Estimated by a model fitted to DFT

ML-DFT-r2SCAN predicts that $\mathrm{Cr_{i}}$ migration in α-quartz germanium oxide [No. 152] (neutral) has a migration barrier of 0.99 eV.
ML-DFT-HSE06 predicts that $\mathrm{C_{i}}$ migration in monoclinic zirconium oxide [No. 14] (+2 charge state) has a migration barrier of 1.47 eV.
surrogate DFT-r2SCAN predicts that migration of the $\mathrm{Mo_{Si}}$–$\mathrm{V_{Si}}$ pair in orthorhombic nickel monosilicide [No. 62] has a migration barrier of 1.82 eV.
ML-predicted DFT-HSE06 gives $\mathrm{Sn_{i}}$ migration in zinc-blende gallium antimonide [No. 216] (neutral) a migration barrier of 0.9 eV.
ML-predicted DFT-r2SCAN predicts that migration of the $\mathrm{I_{N}}$–$\mathrm{V_{N}}$ pair in wurtzite gallium(III) nitride [No. 186] (-1 charge state) has a migration barrier of 4.42 eV.
estimated DFT-r2SCAN predicts that Zr migration by the vacancy mechanism in CoSi2 [Fm-3m] (fluorite-type, on Si's site, paired with a vacancy of Si) has a migration barrier of 2.1 eV.
surrogate DFT-r2SCAN gives migration of the $\mathrm{Si_{C}}$–$\mathrm{V_{C}}$ pair in diamond-cubic carbon [No. 227] (neutral) a migration barrier of 7.8 eV.
estimated DFT-r2SCAN gives $\mathrm{Ba_{i}}$ migration in ordered crystalline IGZO [No. 10] (+2 charge state) a migration barrier of 1.36 eV.
ML-predicted DFT-HSE06 gives $\mathrm{C_{i}}$ migration in zircon-type ZrSiO$_4$ [No. 141] (+4 charge state) a migration barrier of 1.78 eV.
estimated DFT-r2SCAN gives $\mathrm{P_{i}}$ migration in 3C-silicon carbide [No. 216] (-1 charge state) a migration barrier of 1.57 eV.
surrogate DFT-r2SCAN gives $\mathrm{Cu_{i}}$ migration in bixbyite yttrium(III) oxide [No. 206] (+2 charge state) a migration barrier of 0.87 eV.
ML-estimated DFT-r2SCAN predicts that migration of the $\mathrm{Ta_{Si}}$–$\mathrm{V_{Si}}$ pair in diamond-cubic silicon [No. 227] (-2 charge state) has a migration barrier of 1.92 eV.
ML-predicted DFT-r2SCAN gives migration of the $\mathrm{Be_{Sc}}$–$\mathrm{V_{Sc}}$ pair in bixbyite scandium(III) oxide [No. 206] (-4 charge state) a migration barrier of 1.98 eV.
surrogate DFT-r2SCAN gives $\mathrm{W_{i}}$ migration in polar orthorhombic hafnium dioxide [No. 29] (neutral) a migration barrier of 2.27 eV.
estimated DFT-HSE06 predicts that Br migration by the interstitial mechanism in Al2O3 [R-3c] (corundum, charge +3) has a migration barrier of 2.67 eV.
surrogate DFT-r2SCAN predicts that migration of the $\mathrm{Re_{Zn}}$–$\mathrm{V_{Zn}}$ pair in wurtzite zinc(II) oxide [No. 186] (+3 charge state) has a migration barrier of 2.19 eV.
surrogate DFT-r2SCAN gives migration of the $\mathrm{Y_{Mo}}$–$\mathrm{V_{Mo}}$ pair in bcc molybdenum [No. 229] a migration barrier of 1.59 eV.
ML-predicted DFT-r2SCAN gives migration of the $\mathrm{Cl_{As}}$–$\mathrm{V_{As}}$ pair in zinc-blende gallium(III) arsenide [No. 216] (+3 charge state) a migration barrier of 2.31 eV.
ML-predicted DFT-r2SCAN predicts that interstitial vanadium diffusion in orthorhombic disilicon dinitride oxide [No. 36] (+1 charge state) has a migration barrier of 0.54 eV.
ML-predicted DFT-r2SCAN gives $\mathrm{Cr_{i}}$ migration in zinc-blende indium(III) phosphide [No. 216] (+3 charge state) a migration barrier of 1.48 eV.
ML-predicted DFT-r2SCAN predicts that $\mathrm{W_{i}}$ migration in bulk 2H-molybdenum(IV) sulfide [No. 194] (+1 charge state) has a migration barrier of 1.3 eV.
ML-estimated DFT-r2SCAN gives $\mathrm{Ni_{i}}$ migration in bulk 2H-tungsten diselenide [No. 194] (+2 charge state) a migration barrier of 1.14 eV.
surrogate DFT-HSE06 predicts that $\mathrm{Pt_{i}}$ migration in cuprite dicopper oxide [No. 224] (+1 charge state) has a migration barrier of 0.74 eV.
surrogate DFT-r2SCAN predicts that migration of the $\mathrm{Sr_{Ta}}$–$\mathrm{V_{Ta}}$ pair in bcc tantalum metal [No. 229] has a migration barrier of 1.32 eV.
ML-predicted DFT-r2SCAN predicts that migration of the $\mathrm{N_{As}}$–$\mathrm{V_{As}}$ pair in zinc-blende aluminum arsenide [No. 216] (neutral) has a migration barrier of 2.62 eV.
ML-predicted DFT-HSE06 gives Sb migration by the interstitial mechanism in Y3Al5O12 [Ia-3d] (garnet, charge +1) a migration barrier of 0.79 eV.
ML-DFT-r2SCAN gives migration of the $\mathrm{Ti_{Zn}}$–$\mathrm{V_{Zn}}$ pair in zinc-blende ZnTe [No. 216] (-3 charge state) a migration barrier of 1.54 eV.
estimated DFT-HSE06 gives Fe migration by the interstitial mechanism in TiO2 [I41/amd] (anatase, charge +1) a migration barrier of 0.72 eV.
surrogate DFT-HSE06 gives $\mathrm{Bi_{i}}$ migration in ordered zinc-blende SiGe [No. 216] (+1 charge state) a migration barrier of 1.47 eV.
surrogate DFT-HSE06 gives Lu migration by the interstitial mechanism in SnO2 [P42/mnm] (rutile, charge +3) a migration barrier of 1.41 eV.
ML-DFT-r2SCAN predicts that $\mathrm{P_{i}}$ migration in wurtzite beryllia [No. 186] (+3 charge state) has a migration barrier of 2.28 eV.
ML-DFT-r2SCAN gives F migration by the interstitial mechanism in ZnSe [F-43m] (zinc-blende, charge +1) a migration barrier of 0.98 eV.